Surrogate-model predictions for real and hypothetical materials (not first-principles results)

## SrPb (Cmcm)
ML-r2SCAN results
bulk modulus: 31.5 GPa

## Ba3 Na6 S2 Te4 (P21, #4)
ML-DD-r²SCANH with spin-orbit coupling results
estimated band gap: 3.48 eV

## CaMo2O7 (P21/c)
ML-HSE06 results
static dielectric constant: 6.13

## Y3Cu2PSe4 (I4mm)
ML-r2SCAN results
shear modulus: 41.3 GPa

## K4Na6Hg5Pb5Cl30 (P21)
ML-r²SCAN+U+rVV10 results
hole mass: 3.3 m_e

## Cr2 O4 P1 V1 (P21/c, #14), at 300 K
ML-r²SCAN+U results
isotopically pure lattice thermal conductivity: 13.9 W/(m K)

## B1 Hf4 N2 (Immm, #71)
ML-r2SCAN results
estimated band gap: 0.00 eV

## crystalline Hf3TaN4 on amorphous ZrO2
ML-r2SCAN results
remark: a learned potential made the glass; this method failed a lab check
effective work function: 4.08 eV

## Bi1 La1 O1 S2 (P21/m, #11), neutral bismuth vacancy defect (VBi), Bi-rich
ML-r2SCAN results
formation energy: 3.31 eV

## Cr1 Mg3 Pd6 Y3 Zn4 (R-3m, #166)
ML-r2SCAN results
bulk modulus: 95 GPa

## Ba1 Cu1 Sb1 Te3 (P21/m, #11), at 300 K
ML-r²SCAN+rVV10 results
isotopically pure lattice thermal conductivity: 0.81 W/(m K)

## glassy Ge18.8Al17.4O63.8
an ML model of a learned potential results
density: 3.30 g/cm³